Formula; Space group; System; Method; Remark; Result
Ce-Ir-Cu compound CeIrCu2; #63; (001) facet; ML-r2SCAN; -; work function 3.7 eV
yttrium ruthenium gallium carbide YRu2GaC; #63; (110) facet; an ML model of the study of adsorption in HSE06 (starting from r2SCAN's structures); -; energy of nitrogen adsorption with the Heyd–Scuseria–Ernzerhof (HSE06) functional -0.9 eV
iron tungsten oxide Fe2W2O9; #11; -; ML-r2SCAN; -; average linear thermal expansivity at T = 300 K 6 ppm/K
C11H11NO3S; #2; -; ML-r2SCAN+rVV10; -; valence-band hole effective mass 9 mₑ
Si0.25Ge0.75/Si0.1875Ge0.8125 on Ge0.9Sn0.1(001); -; -; ML-HSE06+SOC; this method failed a lab check; E_c(Si0.1875Ge0.8125) - E_c(Si0.25Ge0.75) 0.1 eV
non-crystalline silicon-tellurium-selenium (11 at.% Si, 37 at.% Te and 52 at.% Se); -; -; ML-r2SCAN+rVV10; a learned potential made the glass; mass density 4.6 g/cc
AlGaAs (Al content 81.25%)/GaPSb (Sb content 6.25%) heterostructure, coherently strained to (110)-oriented Ge; -; -; ML-HSE06+SOC; this method failed a lab check; E_v(Al0.8125Ga0.1875As) - E_v(GaP0.9375Sb0.0625) -0.3 eV
ZnSiAs2(110) (I-42d) on top of La2O3(0001) (P-3m1); -; -; ML-r2SCAN+rVV10 with HSE06 band edges; -; E_v(ZnSiAs2) - E_v(La2O3) 2.7 eV
amorphous Ge46Si16Se38; -; -; ML-r2SCAN; a learned potential made the glass; static relative permittivity 16
strontium vanadium oxide SrV2O6; #60; interstitial O; ML-HSE06; further charges may be stable; (+1/0) defect level above the top of the valence band 1.6 eV
bilayer Ta4Co2PdP12; -; -; ML-r2SCAN+rVV10; this method failed a lab check; work of separation W_sep 0.45 J/m2
Cu6TaNbSe8; F-43m; Co on Cu's site; ML-r2SCAN with HSE06 band edges; further charges may be stable; (+1/0) defect level above the top of the valence band 0.5 eV